Estimates, from a fitted model

For each compound: ML-estimated band gap energy [electronvolts]; ML-estimated formation energy [eV/atom]; ML-estimated atomic volume Ω [Å³]
copper stannate, 2.73, -1.4, 11.8
Ba2EuNCl4, 2.29, -2.4, 27
tetragonal ErBiP2O8 [I4_1/amd], 4.67, -2.7, 12.9
Ba2As1.6Sb0.4S5, 2.02, -1.2, 27
Ni3P2S8, 1.72, -0.42, 19.6
Rb2Mo3Si3O16, 3.15, -2.4, 14.6
Ga2HgO4, 2.98, -1.7, 11.9
Ga5Si3N, 0.95, -0.10, 17.5
Er2MnTl2Ni2Te7, 0.44, -0.73, 28
Tb4Ti(SO)4, 0.97, -3.0, 17.4
NaInPbS4, 1.99, -0.70, 25
Ca4As2Se, 1.72, -1.6, 26
TmZnFeO4, 2.20, -2.6, 11.8
S4I1.96Cr0.04O15, 2.54, -1.1, 15.1
orthorhombic DyTaO2.9Co0.1 [Pnma], 1.06, -3.2, 12.6
rhombohedral GeNI [R-3m], 2.60, -0.10, 24
Mn1.76Ni0.24P2S6, 2.51, -0.67, 21
GdIn2.88Bi0.12S6, 1.25, -1.1, 22
CsPbI1.16Br1.84, 2.22, -1.3, 41
Rb2MnSn5Se11S, 1.56, -0.66, 29
CoTe0.75W0.25O4, 2.63, -1.4, 11.2
La3GaSe6, 1.75, -1.9, 27
Pb0.6Sn0.4SbO2I, 2.23, -1.2, 22
NaGaS0.61Se1.39, 2.87, -1.1, 24
GaAs0.08P0.92, 2.16, -0.51, 20
cubic K2NaScBr6 [Fm-3m], 3.98, -2.0, 32
Sn0.92Zr0.08O2, 4.04, -2.1, 11.9
MoBi2I2O11, 3.01, -1.1, 14.8
HgFe2O3.95Te0.05, 1.85, -1.3, 12.4
tetragonal InCoO3 [P4mm], 1.50, -1.5, 10.5
LiNi2GaO4, 3.65, -1.8, 9.2
SN2, 4.19, 0.67, 16.8